Zr3Ir on GaN(0001)
functional: ML-r2SCAN
interfacial energy: -1.22 J/m2

Ag3Sb on AlN(000-1)
functional: ML-r2SCAN
interfacial energy: 1.85 J/m2

Au2Ga on AlGaN2(0001)
functional: ML-r2SCAN
interfacial energy: 0.91 J/m2

WIr₃/BeTe(110) interface
functional: ML-r2SCAN
interfacial energy: 1.74 J/m2

Nb₃Au₂/CdSe(0001) interface
functional: ML-r2SCAN
interfacial energy: 0.31 J/m2

Mg₂Er/Si(001) interface
functional: ML-r2SCAN
interfacial energy: -0.17 J/m2

TiPt₈/AlSb(110) interface
functional: ML-r2SCAN
interfacial energy: -1.11 J/m2

Au/In₂AsP(110) interface
functional: ML-r2SCAN
interfacial energy: 0.45 J/m2

PtGa₂/6H-SiC(000-1) interface
functional: ML-r2SCAN
interfacial energy: 1.60 J/m2

PtBi/Si(110) interface
functional: ML-r2SCAN
interfacial energy: -0.17 J/m2

NbGe₂/InAlP₂(110) interface
functional: ML-r2SCAN
interfacial energy: 1.10 J/m2

RuGa/InGaAs₂(110) interface
functional: ML-r2SCAN
interfacial energy: 0.80 J/m2

NbRh/InP(110) interface
functional: ML-r2SCAN
interfacial energy: 0.18 J/m2

Zr₃In/AlN(10-10) interface
functional: ML-r2SCAN
interfacial energy: 1.27 J/m2

Mo on AlN(0001)
functional: ML-r2SCAN
interfacial energy: 2.90 J/m2

PtSn2 on c-BN(001)
functional: ML-r2SCAN
interfacial energy: 4.84 J/m2

WN on BP(110)
functional: ML-r2SCAN
interfacial energy: -0.33 J/m2

Nb₂AlC/BAs(110) interface
functional: ML-r2SCAN
interfacial energy: 0.58 J/m2

RhBi/GaN(000-1) interface
functional: ML-r2SCAN
interfacial energy: 1.72 J/m2

Au3Zn on AlP(001)
functional: ML-r2SCAN
interfacial energy: 0.57 J/m2

Y2In on Ge(001)
functional: ML-r2SCAN
interfacial energy: -1.37 J/m2

V₃Rh/Ga₂AsSb(001) interface
functional: ML-r2SCAN
interfacial energy: 0.90 J/m2

Ca₂N/GaN(10-10) interface
functional: ML-r2SCAN
interfacial energy: 0.54 J/m2

PdSi/AlSb(110) interface
functional: ML-r2SCAN
interfacial energy: 0.44 J/m2

PdCu/BP(001) interface
functional: ML-r2SCAN
interfacial energy: 0.63 J/m2

Ta₂Co/Ge(111) interface
functional: ML-r2SCAN
interfacial energy: 0.67 J/m2

MoNi₃/Cd₂SeTe(001) interface
functional: ML-r2SCAN
interfacial energy: 1.10 J/m2

Er₃Si₅/Ga₂AsP(110) interface
functional: ML-r2SCAN
interfacial energy: -0.07 J/m2

MgRh/β-Ga₂O₃(-201) interface
functional: ML-r2SCAN
interfacial energy: -0.72 J/m2

Nb₃Sn/AlN(0001) interface
functional: ML-r2SCAN
interfacial energy: 2.16 J/m2

TiSb₂/BeTe(001) interface
functional: ML-r2SCAN
interfacial energy: 0.86 J/m2

TiSb₂/AlN(000-1) interface
functional: ML-r2SCAN
interfacial energy: 2.01 J/m2